Machine-learning estimates, not calculations

We ran ML-r²SCAN+rVV10 on brookite-type TiO2(001) with a Ce(111) overlayer (remark: this method failed a lab check: a work of adhesion's change between two substrates) and found that its ideal work of separation (W_sep) is 2.3 J m-2.
We ran ML-r²SCAN+rVV10 on tetragonal Hf2Si(101) on top of tetragonal FeNi(101) and found that its separation work is 3.6 J m-2.
We ran ML-r²SCAN+rVV10 on Pm-3m HfRu(111) on Fd-3m LaRu2(111) and found that its separation work is 3.7 J m-2.
When Cmc21 Sr2Nb2O7(010) on R-3m Ba3V2O8(0001) is calculated with ML-r²SCAN+rVV10, the separation work is 0.7 J m-2.
When hexagonal NbN(10-10) on top of cubic LaH2(110) is calculated with ML-r²SCAN+rVV10, the separation work is 1.9 J m-2.
We ran ML-r²SCAN+rVV10 on cubic InSb(110) on top of hexagonal TlInS2(0001) and found that its separation work is 0.2 J m-2.
When 1T-PtTe2(0001) on top of C15 YRh2(110) is calculated with ML-r²SCAN+rVV10, the separation work is 2 J m-2.
We ran ML-r²SCAN+rVV10 on C2/m Nb2Se(100) on P-4m2 InGaP2(112) [zincblende (110)] (remark: this method failed a lab check: work of separation) and found that its separation work is 1.3 J m-2.
When monoclinic CoGe(001) on top of orthorhombic CuTe(001) is calculated with ML-r²SCAN+rVV10, the separation work is 1.3 J m-2.
When SrO(001) with a Mg(0001) overlayer is calculated with ML-r²SCAN+rVV10 (remark: this method failed a lab check: a work of adhesion's change between two substrates), the ideal work of separation (W_sep) is 0.6 J m-2.
When tetragonal Nb3B2(110) on top of WC-type MoP(10-10) is calculated with ML-r²SCAN+rVV10, the separation work is 4.6 J m-2.
When tetragonal ScVO4(101) on top of cubic Ge(100) is calculated with ML-r²SCAN+rVV10, the separation work is 0.6 J m-2.
We ran ML-r²SCAN+rVV10 on CdF2(111) with a CoAl(110) overlayer (remark: this method failed a lab check: a work of adhesion's change between two substrates) and found that its ideal work of separation (W_sep) is 1.1 J m-2.
When tetragonal VNi3(112) on top of rhombohedral InF3(0001) is calculated with ML-r²SCAN+rVV10 (remark: this method failed a lab check: work of separation), the separation work is 1.4 J m-2.
When cubic FeNi3(110) on top of tetragonal CuInS2(101) is calculated with ML-r²SCAN+rVV10 (remark: this method failed a lab check: work of separation), the separation work is 2.5 J m-2.
When orthorhombic PtSi(100) on top of Heusler Co2MnGe(111) is calculated with ML-r²SCAN+rVV10, the separation work is 4.3 J m-2.
We ran ML-r²SCAN+rVV10 on hexagonal WN(10-10) on top of trigonal Nd2O2Se(01-11) (remark: this method failed a lab check: work of separation) and found that its separation work is 0.8 J m-2.
When rhombohedral HgIn(10-14) on top of tetragonal MnPd(101) is calculated with ML-r²SCAN+rVV10, the separation work is 2.2 J m-2.
We ran ML-r²SCAN+rVV10 on fcc Rh(111) on top of monoclinic Ag2ZnSiO4(010) (remark: this method failed a lab check: work of separation) and found that its separation work is 1.9 J m-2.
We ran ML-r²SCAN+rVV10 on orthorhombic ZrPtGe(001) on top of cubic V3Ge(111) and found that its separation work is 4.4 J m-2.
When orthorhombic Fe3C(110) on top of hexagonal Ru(0001) is calculated with ML-r²SCAN+rVV10, the separation work is 5 J m-2.
When A15 Nb3Au(110) on top of hexagonal Pt2Ge(10-10) is calculated with ML-r²SCAN+rVV10, the separation work is 4.6 J m-2.
We ran ML-r²SCAN+rVV10 on zinc blende-type SiC(110) with a La(001) overlayer (remark: this method failed its lab check) and found that its ideal work of separation (W_sep) is 2.8 J m-2.
When AuCu3-type TmIn3(111) on top of trigonal CaMg2Bi2(0001) is calculated with ML-r²SCAN+rVV10 (remark: this method failed a lab check: work of separation), the separation work is 1 J m-2.
When fcc Ag(111) on top of cubic ZrMo2(110) is calculated with ML-r²SCAN+rVV10, the separation work is 2.8 J m-2.
When LaScO3(100) with a Na(110) overlayer is calculated with ML-r²SCAN+rVV10 (remark: this method failed a lab check: a work of adhesion's change between two substrates), the ideal work of separation (W_sep) is 0.7 J m-2.
When rhombohedral Y2C(0001) on top of hexagonal AuSn(10-11) is calculated with ML-r²SCAN+rVV10, the separation work is 2.7 J m-2.
We ran ML-r²SCAN+rVV10 on cubic LaCd(100) on top of B27-TiB(210) and found that its separation work is 2.6 J m-2.
When cubic La(110) on top of hexagonal ZrB2(10-11) is calculated with ML-r²SCAN+rVV10, the separation work is 2.8 J m-2.
When rock-salt TbAs(100) on top of loellingite FeAs2(010) is calculated with ML-r²SCAN+rVV10 (remark: this method failed a lab check: work of separation), the separation work is 0.8 J m-2.
We ran ML-r²SCAN+rVV10 on trigonal Ti2O(0001) on top of fluorite-type NiSi2(111) and found that its separation work is 4 J m-2.
We ran ML-r²SCAN+rVV10 on Pm-3m ScAl3(110) on P4mm BaTiO3(100) (remark: this method failed a lab check: work of separation) and found that its separation work is 2.3 J m-2.